Neural-network predictions for possibly hypothetical materials

Compound	Space group	Theory	Hole mass (along c) [m_e]
hexagonal Sr$_3$SbN	#194	ML-r²SCAN+rVV10	0.146
RbCuF4	P21/c	ML-r2SCAN meta-GGA	6.0
MnS2	P-3m1	ML-r²SCAN+rVV10	1.45
tetragonal Al$_2$Cr$_2$Ga$_6$O$_{17}$	#102	ML-r2SCAN meta-GGA	5.3
orthorhombic CsLiMg$_2$O$_3$	#40	ML-r2SCAN meta-GGA	3.9
triclinic BaLi$_2$GeSe$_2$S$_2$	#2	ML-r²SCAN+rVV10	1.11
glaserite-type K$_3$ScV$_2$O$_8$	-	ML-r2SCAN meta-GGA	3.9